Compound	Space group	System	Functional	Remark	Result
Ni₁₃Al₂Te₅	R3̄, No. 148	-	ML-r²SCAN	-	modulus of rigidity 33 GPa
silver antimony diselenide	I4₁/amd, No. 141	-	ML-r²SCAN	-	E_form -0.2 eV per atom
amorphous Ti61P13Si10Ba16	-	-	ML-r²SCAN	a learned potential made the glass	mass density 4.3 g/cm^3
NiTa3S6	P6322	Ni and Ta on each other's sites, charge: 0	ML-r²SCAN	-	antisite pair formation energy (nearby sites) 2.3 eV
amorphous Ta49Hf31Nb10Zn10 oxide	-	-	ML-r2SCAN+rVV10	a learned potential made the glass	formation energy -3.1 eV per atom
InTaO₄(1̄11)–Ir(001) interface	-	-	ML-r2SCAN+rVV10 with HSE06 band edges	-	E_c − E_F at the interface 2.4 eV
La2Mn3TlZn4Ga2	P4mm	-	ML-r²SCAN	-	E_form -0.3 eV per atom
La2Y3Ni20Ru2	Pmmm	-	ML-r²SCAN	-	free-carrier plasma frequency 2.7 eV
GaSeS	P21/c	-	ML-r²SCAN	-	electronic contribution to the dielectric constant from r2SCAN 6.3
lutetium(III) phosphate	P2₁/c, No. 14	-	ML-DD-r2SCANH with spin-orbit coupling	-	predicted energy gap 9.5 eV
glassy aluminum hafnium oxynitride (Al₀.₅₃Hf₀.₄₇O₀.₂₀₈N₁.₀₁₈)	-	-	ML-r2SCAN+rVV10	a learned potential made the glass	formation energy -1.8 eV per atom
NaMg₂Au	P1, No. 1	-	ML-r²SCAN	without LO-TO splitting	highest optical phonon frequency at Γ 268 cm⁻¹
NiAu2SbS4	I222	-	ML-r2SCAN+rVV10	-	E_form -0.1 eV per atom
Y₄Se₃	Cmmm, No. 65	one yttrium and one selenium atom with their lattice sites swapped, charge: 0	ML-r2SCAN+rVV10	-	antisite pair formation energy (nearby sites) 5.6 eV
amorphous Ba2Ga2O5 on 4H-SiC	-	-	ML-r2SCAN with hybrid band edges	a learned potential made the glass; this method failed a lab check	conduction band offset (CBO, Ba₂Ga₂O₅ minus 4H-SiC) 0.0 eV
Zn₃NiPt₄P₁₆O₄₈	P1, No. 1	-	ML-HSE06	-	predicted energy gap 3.2 eV
Na₃Ga₃Te₂O₁₂	P2, No. 3	-	ML-r²SCAN	without LO-TO splitting	highest optical phonon frequency at Γ 788 cm⁻¹
IrPtZn₅	P4/mmm, No. 123	-	ML-r²SCAN	-	predicted energy gap 0.0 eV
KNbO₃–CaZrO₃ heterointerface, strained to AgNbO₃ (001)	-	-	an ML model of a dielectric-dependent hybrid with spin–orbit coupling	this method failed a lab check	E_c(CaZrO₃) - E_c(KNbO₃) 2.9 eV
La₃Zn₂Si₄	C2/m, No. 12	-	ML-r²SCAN	-	predicted energy gap 0.0 eV
InTa/a-Al₂O₃ interface	-	-	ML-r²SCAN	a learned potential made the glass	ideal work of separation with unrelaxed surfaces 0.5 J m-2
ZnMgSi₂O₆	C2/c, No. 15	(110)-oriented surface, from the bulk band edges	ML-HSE06	-	valence band maximum below the vacuum level 8.9 eV
2L-VNI₂	-	-	ML-r2SCAN+rVV10	this method failed a lab check	separation work 0.24 J m-2
V₂OI₂	I4/mmm, No. 139	-	ML-r2SCAN+rVV10	-	E_form -1.3 eV per atom